melt-quenched amorphous W91Ta9 (at.%) was studied in ML-r2SCAN (remark: a learned potential made the glass), where its gravimetric density equals 16.65 g/cm³. glassy Al2O3–SrO–TiO2–HfO2 (33.3 mol% Al2O3, 29.3 mol% SrO, 21.3 mol% TiO2, 16 mol% HfO2) was studied in ML-r2SCAN+rVV10 (remark: a learned potential made the glass), where its gravimetric density equals 4.37 g/cm³. amorphous Ni83B9P8 was studied in ML-r2SCAN (remark: a learned potential made the glass), where its gravimetric density equals 8.43 g/cm³. Within ML-r2SCAN+rVV10, glassy Ga31Se69 (at.%) (remark: a learned potential made the glass) is found to have a gravimetric density of 4.58 g/cm³. amorphous Ge31Se33S36 was studied in ML-r2SCAN+rVV10 (remark: a learned potential made the glass), where its gravimetric density equals 3.35 g/cm³. glassy Zr0.6Al0.27Hf0.13O1.5N0.24 was studied in ML-r2SCAN+rVV10 (remark: a learned potential made the glass), where its gravimetric density equals 5.63 g/cm³. Within ML-r2SCAN+rVV10, glassy Sn16Ge21Si20Te43 (at.%) (remark: a learned potential made the glass) is found to have a gravimetric density of 5.16 g/cm³. Within ML-r2SCAN+rVV10, glassy HfO2–Nb2O5–Ta2O5 (81 mol% HfO2, 10.1 mol% Nb2O5, 8.9 mol% Ta2O5) (remark: a learned potential made the glass) is found to have a gravimetric density of 8.30 g/cm³. glassy Bi2O3–Ta2O5–TiO2 (48.1 mol% Bi2O3, 44.2 mol% Ta2O5, 7.7 mol% TiO2) was studied in ML-r2SCAN+rVV10 (remark: a learned potential made the glass), where its gravimetric density equals 8.22 g/cm³. glassy B2O3–HfO2 (80.2 mol% B2O3, 19.8 mol% HfO2) was studied in ML-r2SCAN+rVV10 (remark: a learned potential made the glass), where its gravimetric density equals 2.79 g/cm³. Within ML-r2SCAN+rVV10, glassy ZrO2–Ta2O5–HfO2–SiO2 (61.3 mol% ZrO2, 15.6 mol% Ta2O5, 17.3 mol% HfO2, 5.8 mol% SiO2) (remark: a learned potential made the glass) is found to have a gravimetric density of 6.67 g/cm³. glassy Bi0.67P0.33O0.9N0.62 was studied in ML-r2SCAN+rVV10 (remark: a learned potential made the glass), where its gravimetric density equals 6.95 g/cm³.